Approximate values: calculated results with some random noise added.

The predicted band offset shift (Al0.25Ga0.75As − GaAs) for substitutional In on the Al or Ga site at the Al0.25Ga0.75As/GaAs(001) heterointerface (1.56×10¹⁴ cm⁻²), using approximate DFT-r2SCAN, is 0.00 eV.
For the chlorine interstitial at the interface between InAs and the GaSb(001) substrate (1.33×10¹⁴ cm⁻²), the band offset shift (InAs − GaSb) at the approximate DFT-HSE06 level of theory is 0.19 eV.
The approximate DFT-r2SCAN number for the band offset shift (In0.5Ga0.5As − InP) of Sb in place of As or P at the interface of In0.5Ga0.5As on InP(001) (1.43×10¹⁴ per cm²) is about 0.0 eV.
Checked the approximate DFT-HSE06 band offset shift (InAs − GaSb) for the InAs/GaSb(001) heterojunction with an interfacial B_Ga defect (1.33×10¹⁴ cm⁻²) and got about 0.0 eV.
Method: approximate DFT-r2SCAN; property: change in the band offsets of Si relative to Si0.75Ge0.25; structure: C substituting for Ge or Si at the Si/Si0.75Ge0.25(001) interface (1.66×10¹⁴ cm⁻²) (remark: the alloy is an ordered stand-in); value: 0.00 eV.
With exchange and correlation described by approximate DFT-HSE06, the band offset shift (Al0.25Ga0.75As − GaAs) for the Al0.25Ga0.75As/GaAs(001) heterojunction with an interfacial N_As defect (1.56×10¹⁴ cm⁻²) is about 0.1 eV.
Note that the approximate DFT-HSE06 band offset shift (Si0.5Ge0.5 − Ge) for O (interstitial) at the boundary between the Si0.5Ge0.5 layer and the underlying Ge(001) (1.55×10¹⁴ cm⁻²) (remark: the alloy is an ordered stand-in) is 0.05 eV.
For reference, the approximate DFT-r2SCAN band offset shift (In0.5Al0.5P − In0.5Ga0.5P) for boron incorporated on aluminum, gallium or indium sites at the interface between In0.5Al0.5P and the In0.5Ga0.5P(001) substrate (1.55×10¹⁴ cm⁻²) is -0.01 eV.
Within approximate DFT-r2SCAN, the change in the band offsets of Ge relative to Si0.25Ge0.75 for substitutional Pb on Ge or Si sites at the Ge/Si0.25Ge0.75(001) interface (1.59×10¹⁴ cm⁻²) (remark: the alloy is an ordered stand-in) comes to about 0.01 eV.
For the band offset shift (In0.5Al0.5As − InP) for the chlorine interstitial at the interface between In0.5Al0.5As and the InP(001) substrate (1.43×10¹⁴ cm⁻²) (remark: a nearly equal site gives another shift), the approximate DFT-r2SCAN value is about -0.1 eV.
This section concerns substitutional Pb on the Si site at the GaP/Si(001) interface (0.84×10¹⁴ cm⁻²), whose band offset shift (GaP − Si) in approximate DFT-r2SCAN is about 0.06 eV.
